Surrogate-model predictions

Calculations on B migration by the interstitial mechanism in AlN [P63mc] (wurtzite, charge +1) with ML-r2SCAN yield a hopping barrier for long-range diffusion of 1.24 eV.